ML estimates for possibly hypothetical materials (not first-principles results):

With ML-r²SCAN+rVV10, we obtain for Se0.47Ge0.34As0.19 glass (remark: a learned potential made the glass) a formation energy of -0.10 eV atom⁻¹. With ML-r²SCAN+rVV10, we obtain for Na2CdSnTe4 (space group I-42m) an average lattice thermal conductivity κ_L at 300 K without isotope scattering (Boltzmann transport equation, r2SCAN) of 0.61 W m⁻¹ K⁻¹. Calculations on the (001) surface of TaCo2B (space group P21/c) with ML-DFT-r2SCAN yield a WF of 4.49 eV. Calculations on TaN(10-10) [P-6m2] on SrO2(001) with ML-r²SCAN+rVV10 with HSE06 band edges (remark: this method failed a lab check) yield an n-type barrier height of 3.74 eV.